# Surrogate-model predictions (not calculations)

Crystal & Theory & Remark & Density [g/cm³] \\
\hline
amorphous Si51Co49 oxynitride with 50% N & ML-r²SCAN+rVV10 & a learned potential made the glass & 3.87 \\
Si0.56Ge0.38B0.06Ox glass & ML-r²SCAN+rVV10 & a learned potential made the glass & 2.75 \\